Estimated by a model fitted to DFT

We ran estimated r2SCAN+rVV10 on Pm-3m YPd3(110) on Fm-3m Co2MnGa(100) and found that its work of separation (WoS) is 4 J m-2.